| Compound | Space group | Theory | Result |
|---|---|---|---|
| Ir5Mo2Nb7ZrLa2 | P4/mbm, #127 | ML-DFT (r2SCAN) | spin-orbit-corrected formation energy per atom -0.46 eV atom⁻¹ |
| Pt5Co2Cr | C2/m, #12 | ML-DFT (r2SCAN) | r.m.s. Fermi speed 3.34 ×10⁵ m/s |
| Co3Ga2Ge | Cmmm | ML-DFT (r2SCAN) | real part of the dielectric function at 633 nm 4.9 |
| PdHfGe | I4/mmm, #139 | ML-DFT (r2SCAN) | E_coh per atom 5.57 eV atom⁻¹ |